- CaAgAuIn (F-43m): ML-DFT-r2SCAN density of states at the Fermi energy 0.37 per eV per atom